Machine-learning estimates, not calculations

1. titanium mononitride, N-vacancy-assisted migration of N-site Y: ML-estimated r²SCAN migration barrier 3.69 eV
2. gallium(III) nitride, interstitial Ta diffusion, 5+ charge state: ML-estimated r²SCAN migration barrier 1.83 eV
3. indium sesquioxide in Ia-3, No. 206, interstitial Se diffusion, bixbyite, 6+ charge state: ML-predicted HSE06 migration barrier 1.98 eV
4. alpha-aluminium oxide in R-3c, No. 167, La_Al-Lu_Al: surrogate HSE06 binding energy (positive if they attract) (La_Al(0) + Lu_Al(0) → La_Al–Lu_Al(0)) 0.17 eV
5. boron nitride in F-43m, No. 216, interstitial Au diffusion, zinc-blende, 1+ charge state: ML-predicted r²SCAN migration barrier 1.23 eV
6. nickel, Ni-vacancy-assisted migration of Ni-site Ru: ML-predicted r²SCAN migration barrier 1.45 eV
7. germanium, In_Ge-Cr_i: ML-predicted HSE06 binding energy (positive if they attract) (Fermi level at mid-gap) 0.55 eV
8. ordered Hf0.5Zr0.5O2 in Pc, No. 7, La_Hf-Va_Hf, modeled as an ordered alloy: ML-HSE06 (remark: shallow levels aren't counted) transition level above valence band (-1/-2) 1.89 eV
9. HfO2 in Pca21, C on O's site next to W on Hf's site: ML-estimated HSE06 binding energy (positive if they attract) (C_O(-2) + W_Hf(-6) → C_O–W_Hf(-8)) -1.02 eV
10. zircon-type hafnium orthosilicate, Na_Si-Se_O: estimated HSE06 binding energy (positive if they attract) (Na_Si(+1) + Se_O(+2) → Na_Si–Se_O(+3)) 5.35 eV
11. 4H-carborundum, Lu_C-Mn_Si: ML-HSE06 binding energy (positive if they attract) (Lu_C(+1) + Mn_Si(0) → Lu_C–Mn_Si(+1)) 1.82 eV
12. zirconium oxide in P2_1/c, No. 14, interstitial Se diffusion, monoclinic, neutral charge state: ML-predicted HSE06 migration barrier 2.06 eV
13. disilicon dinitride oxide in Cmc2_1, No. 36, Sr_Si-C_i: ML-estimated HSE06 binding energy (positive if they attract) (Sr_Si(-2) + C_i(0) → Sr_Si–C_i(-2)) 0.9 eV
14. calcium difluoride in Fm-3m, No. 225, Ca-vacancy-assisted migration of Ca-site Hf, fluorite-type, neutral charge state: ML-HSE06 migration barrier 2.91 eV
15. zinc-blende SiGe in F-43m, interstitial F next to interstitial N, an ordered alloy: ML-HSE06 binding energy (positive if they attract) (F_i(+1) + N_i(-1) → F_i–N_i(0)) 1.37 eV
16. stannic oxide in P4_2/mnm, No. 136, interstitial Fe diffusion, rutile, 2+ charge state: ML-predicted r²SCAN migration barrier 0.55 eV